Calculated results with some random noise added

Task: estimate the approximate HSE06 result for titanium in place of one hafnium atom in HfO2 (Pca21).
Answer: -1/-2 level below the conduction band minimum 0.99 eV

Q: What does approximate HSE06 give for substitutional chlorine on the sulfur sublattice next to a vacant tungsten site in bulk 2H-WS2?
A: The CBM-referenced depth of ε(-1/-2) is 0.71 eV.